Surrogate-model predictions

Crystal & Functional & Remark & Work per unit area to separate the interface into two free surfaces [J m-2] \\
\hline
orthorhombic BaPbO$_3$(110) covered by rhombohedral Y$_2$C(0001) & ML-predicted r2SCAN+rVV10 & this method failed a lab check: work of separation & 4.7 \\
Pnnm Pd2B(110) on R-3m RbSmS2(0001) & ML-predicted r2SCAN+rVV10 & this method failed a lab check: work of separation & 0.62 \\